# Surrogate-model predictions for known or invented materials

C4H10CaN2O5 (C2/m) was studied in ML-r2SCAN+rVV10, where its m_e* equals 3.1 mₑ.

Within ML-r2SCAN+rVV10, C15H19ClO3 (P-1) is found to have a m_e* of 9.1 mₑ.

Rb2CaMnF6 (Fm-3m) was studied in ML-r2SCAN+U, where its m_e* equals 0.50 mₑ.

ordered SrSe0.2Te0.8 (C2/m) was studied in ML-r2SCAN, where its m_e* equals 0.37 mₑ.

KNiScCl6 (P312) was studied in ML-r2SCAN+U+rVV10, where its m_e* equals 23.1 mₑ.

RbK2GdTa2O8 (P-3m1) was studied in ML-r2SCAN, where its m_e* equals 0.65 mₑ.

Ge2TiF6 (P-3m1) was studied in ML-r2SCAN+U, where its m_e* equals 7.4 mₑ.

MgAu2S2 (P41212) was studied in ML-r2SCAN+rVV10, where its m_e* equals 0.47 mₑ.

Within ML-r2SCAN+rVV10, Ba2ZnHfS5 (Cmc21) is found to have a m_e* of 0.53 mₑ.

NaTi2SbO6 (P4mm) was studied in ML-r2SCAN+rVV10, where its m_e* equals 1.47 mₑ.

Within ML-r2SCAN, over all directions, Mn3Be3Cr2O9 (Cm) is found to have a m_e* of 4.6 mₑ.

Na2S2 (P63/mmc) was studied in ML-r2SCAN, where its m_e* equals 0.46 mₑ.

RbK4CuSn2Se (P4/mmm) was studied in ML-r2SCAN+rVV10, where its m_e* equals 0.48 mₑ.

Within ML-r2SCAN, CaNaF5 (Imm2) is found to have a m_e* of 3.8 mₑ.

C8H10S4O2 (P-1) was studied in ML-r2SCAN+rVV10, where its m_e* equals 3.5 mₑ.

Na3Sn2ClF6 (R-3c) was studied in ML-r2SCAN, where its m_e* equals 0.87 mₑ.

Within ML-r2SCAN+U, Ba2Mn(HPS4)2(H2PS4)2 (P21/c) is found to have a m_e* of 6.3 mₑ.

Cs3KCd2Cl8 (P-3m1) was studied in ML-r2SCAN+U+rVV10, where its m_e* equals 0.49 mₑ.

Within ML-r2SCAN, AgMoO2(AsO4) (P21/c) is found to have a m_e* of 4.0 mₑ.

Within ML-r2SCAN, Bi2BeS4 (I4/mmm) is found to have a m_e* of 0.219 mₑ.

Within ML-r2SCAN, Mg4In3Cu2N3O6 (Cmc21) is found to have a m_e* of 0.60 mₑ.

Within ML-r2SCAN+rVV10, BiSbBr6 (C2) is found to have a m_e* of 0.83 mₑ.

Zn3TeS2 (Fdd2) was studied in ML-r2SCAN+rVV10, where its m_e* equals 0.173 mₑ.

Ba2MnAlN3 (C2/c) was studied in ML-r2SCAN, where its m_e* equals 1.38 mₑ.

Within ML-r2SCAN, Y11FeF36 (P1) is found to have a m_e* of 48 mₑ.

IrPO (P213) was studied in ML-r2SCAN, where its m_e* equals 0.94 mₑ.

Within ML-r2SCAN+rVV10, AcHBrF (R3m) is found to have a m_e* of 0.76 mₑ.

Within ML-r2SCAN, K2LiPdF6 (I4/mmm) is found to have a m_e* of 3.4 mₑ.

RbInSe2 (P4332) was studied in ML-r2SCAN+rVV10, where its m_e* equals 0.268 mₑ.

LiSi2B (P42/nmc) was studied in ML-r2SCAN, where its m_e* equals 0.54 mₑ.

Ba3InBi3 (Cmce) was studied in ML-r2SCAN+rVV10, where its m_e* equals 0.47 mₑ.

Ca6PtS5 (C2/m) was studied in ML-r2SCAN+rVV10, where its m_e* equals 0.98 mₑ.